Estimates, from a fitted model

# ML-estimated highest zone-centre phonon frequency [meV]; ML-estimated indentation hardness [GPa]
NbCsGe3O9: 120 6.2
Fe3Te4H16C4N4: 360 1.8
CdEu2Sb2: 20 2.3
NbGeAs: 37 5.4
Nb3DySeCl16: 53 1.4
EuCe2O2N2 (space group C2/c, no. 15): 80 8
CoNSO: 170 4.3
ZrSTe: 40 1.6
Y2BaSe4: 27 2.5
GaN0.49P0.51: 73 12
CoK2Br4: 28 0.58
Er3Cs2 (space group Fmmm, no. 69): 16 0.60
K2Pt2LuN: 72 4.1
Ti2Cl2O7: 130 2.6
CaIr0.2Pt0.8O3: 83 10
Zn2SbHO5: 260 5.9
Rb2Mn3GaO8: 90 7.0
CrTlO4: 120 3.6
Ti6.8P0.2Sc13: 31 1.6
NiZnF4 (space group P21/c, no. 14): 68 2.9
Nd3K2SbO8 (space group P21/c, no. 14): 82 5.3
Rb2Ni6V6S3O28: 140 6.9
strontium magnesium tantalate (Sr3MgTa2O9) (space group P-3m1, no. 164): 110 12
Cr7YO12: 87 20
Sr2CdWS6: 55 2.6
ordered Ca0.5Sr0.5Cl2: 29 0.64
calcium iron hydride (Ca2FeH6): 220 4.1
HfGeAsH4F7: 230 2.0
Cd0.92Bi0.08O: 55 4.0
ordered Li0.5Na0.5SN: 160 1.1
Nb0.96Ta0.04Se2: 38 3.2
BrO: 89 0.75